Estimated by a model fitted to DFT

At the ML-predicted hybrid DFT (HSE06) level, Lu on Hf's site next to Ta on Hf's site in HfO2 in Pca21 (remark: shallow levels aren't counted) shows an acceptor level (0/1-) above E<sub>v</sub> of 4.82 eV. At the ML-predicted DFT (r2SCAN) level, S hopping between interstitial positions in bulk 2H-tungsten diselenide (net charge 0) shows a migration barrier of 1.09 eV. At the ML-estimated hybrid DFT (HSE06) level, a defect pair of a La-for-Ga substitution and Cu in an interstitial position in wurtzite gallium nitride shows a pair binding energy (positive = bound) for (La<sub>Ga</sub>–Cu<sub>i</sub>)<sup>•</sup> from La<sub>Ga</sub><sup>×</sup> + Cu<sub>i</sub><sup>•</sup> of 0.33 eV. At the ML-estimated hybrid DFT (HSE06) level, B on C's site next to Mo on Si's site in 3C-SiC in F-43m (remark: shallow levels aren't counted) shows a donor level (1+/0) above E<sub>v</sub> of 1.58 eV. At the ML-estimated hybrid DFT (HSE06) level, a defect pair of a C-for-Si substitution and a F-for-Ge substitution in zinc blende Si<sub>0.5</sub>Ge<sub>0.5</sub> (ordered mixed crystal) shows a pair binding energy (positive = bound) for (C<sub>Si</sub>–F<sub>Ge</sub>)<sup>×</sup> from C<sub>Si</sub><sup>×</sup> + F<sub>Ge</sub><sup>×</sup> of 1.01 eV. At the ML-hybrid DFT (HSE06) level, interstitial Fe next to interstitial O in diamond cubic Si in Fd-3m shows a pair binding energy (positive = bound) for p-type limit, E<sub>F</sub> = E<sub>v</sub> of 0.44 eV. At the surrogate hybrid DFT (HSE06) level, C on B's site next to Ca on B's site in h-BN in P63/mmc shows a pair binding energy (positive = bound) for neutral defects of 3.66 eV. According to estimated hybrid DFT (HSE06), a defect pair of a Mg-for-Ga substitution and a Sb monovacancy in zinc blende gallium antimonide has a pair binding energy (positive = bound) for neutral defects of 1.28 eV. According to ML-predicted DFT (r2SCAN), Pd migration by the interstitial mechanism in Si2N2O in Cmc21 (orthorhombic, charge +2) has a migration barrier of 0.59 eV. According to ML-estimated hybrid DFT (HSE06), a defect pair of a C-for-O substitution and a Mg-for-Al substitution in θ-alumina has a pair binding energy (positive = bound) for neutral defects of 2.28 eV. According to ML-hybrid DFT (HSE06), Hf hopping between interstitial positions in diamond-cubic germanium (singly positive) has a migration barrier of 1.9 eV. According to ML-predicted hybrid DFT (HSE06), a defect pair of a K-for-In substitution and a Zr-for-In substitution in zinc blende indium phosphide in F-43m, no. 216 has a pair binding energy (positive = bound) for (K<sub>In</sub>–Zr<sub>In</sub>)′ from K<sub>In</sub>′′ + Zr<sub>In</sub><sup>•</sup> of 0.66 eV. At the surrogate hybrid DFT (HSE06) level, K on Zr's site next to Y on Zr's site in HfZrO4 in Pc (an ordered alloy) (remark: shallow levels aren't counted) shows a transition level (2-/4-) below E<sub>c</sub> of 3.65 eV. At the surrogate hybrid DFT (HSE06) level, F on S's site next to Y on W's site in 2H-WS2 in P63/mmc (remark: shallow levels aren't counted) shows a double acceptor level (1-/2-) above E<sub>v</sub> of 1.26 eV. According to estimated hybrid DFT (HSE06), a defect pair of a Zr-for-Sn substitution and a native O interstitial in rutile tin dioxide has a pair binding energy (positive = bound) for (Zr<sub>Sn</sub>–O<sub>i</sub>)<sup>•</sup> from Zr<sub>Sn</sub><sup>×</sup> + O<sub>i</sub><sup>•</sup> of 0.63 eV. At the ML-predicted hybrid DFT (HSE06) level, a defect pair of a Zr-for-In substitution and vanadium in an interstitial position in bixbyite indium oxide in Ia-3, no. 206 (remark: shallow levels aren't counted) shows a triple donor level (3+/2+) above E<sub>v</sub> of 1.98 eV. According to estimated DFT (r2SCAN), Ge hopping between interstitial positions in zinc blende ZnSe (net charge 0) has a migration barrier of 0.65 eV. According to ML-predicted DFT (r2SCAN), Cu migration by the vacancy mechanism in Ru in P63/mmc (hcp, on Ru's site, paired with a vacancy of Ru) has a migration barrier of 2.08 eV. According to ML-estimated DFT (r2SCAN), F migration by the vacancy mechanism in GaP in F-43m (zinc-blende, on P's site, paired with a vacancy of P, charge -1) has a migration barrier of 2.58 eV. According to estimated hybrid DFT (HSE06), a defect pair of a Zr-for-Y substitution and Fe in an interstitial position in cubic yttrium oxide in Ia-3, no. 206 has a pair binding energy (positive = bound) for neutral defects of 0.41 eV. According to ML-predicted DFT (r2SCAN), diffusion of the Au<sub>Rh</sub>-V<sub>Rh</sub> complex in fcc rhodium has a migration barrier of 1.85 eV. At the ML-DFT (r2SCAN) level, Ge hopping between interstitial positions in wurtzite beryllium oxide (doubly positive) shows a migration barrier of 1.4 eV. According to surrogate hybrid DFT (HSE06), Ca on Si's site next to interstitial K in alpha-quartz SiO2 in P3221 has a pair binding energy (positive = bound) for neutral defects of 7.11 eV. At the surrogate hybrid DFT (HSE06) level, a defect pair of a Se-for-S substitution and Cu in an interstitial position in 2H-molybdenum disulfide in P6<sub>3</sub>/mmc, no. 194 shows a pair binding energy (positive = bound) for neutral defects of 0 eV. According to ML-estimated hybrid DFT (HSE06), a defect pair of a Ta-for-Al substitution and an Y-for-Al substitution in 2H-aluminum nitride (remark: shallow levels aren't counted) has a double donor level (2+/1+) above E<sub>v</sub> of 3.44 eV. At the ML-hybrid DFT (HSE06) level, diffusion of the Br<sub>O</sub>-V<sub>O</sub> complex in wurtzite zinc oxide (triply positive) shows a migration barrier of 1.65 eV. According to surrogate hybrid DFT (HSE06), a defect pair of a Be-for-Ti substitution and a Nb-for-Ti substitution in rutile titanium dioxide (remark: shallow levels aren't counted) has a double acceptor level (1-/2-) above E<sub>v</sub> of 3.22 eV. At the surrogate hybrid DFT (HSE06) level, a defect pair of a Ga-for-Sc substitution and K in an interstitial position in cubic scandium oxide shows a pair binding energy (positive = bound) for E<sub>F</sub> = E<sub>v</sub> + E<sub>g</sub>/2 of 0.41 eV. According to ML-predicted DFT (r2SCAN), diffusion of the Hf<sub>Ta</sub>-V<sub>Ta</sub> complex in rock salt tantalum carbide has a migration barrier of 4.9 eV. According to ML-estimated hybrid DFT (HSE06), F on As's site next to N on As's site in zinc-blende GaAs in F-43m has a pair binding energy (positive = bound) for (F<sub>As</sub>–N<sub>As</sub>)<sup>•</sup> from F<sub>As</sub><sup>•</sup> + N<sub>As</sub><sup>×</sup> of 0.42 eV. According to surrogate hybrid DFT (HSE06), a defect pair of a Hf-for-Zr substitution and Cu in an interstitial position in monoclinic zirconia (remark: shallow levels aren't counted) has a double donor level (2+/1+) above E<sub>v</sub> of 2.36 eV. At the ML-predicted hybrid DFT (HSE06) level, a defect pair of a C-for-O substitution and a Ga-for-La substitution in hexagonal lanthanum oxide in P-3m1, no. 164 (remark: shallow levels aren't counted) shows a transition level (2-/4-) above E<sub>v</sub> of 4.88 eV.